Output of a DFT surrogate for known or invented materials

Calculations on C11H15LaO10 (P-1, triclinic) with ML-r2SCAN+rVV10 and HSE06 yield a static εr of 4.68. Calculations on magnesium chromite (Pnma, orthorhombic) with ML-r2SCAN+U and HSE06 yield a static εr of 15.1. Calculations on NdScO3 (Pnma) with ML-r²SCAN yield a static εr of 24.2. With ML-r2SCAN and r2SCAN+rVV10, we obtain for SnC2S2O6F6 (R-3) a static εr of 6.25.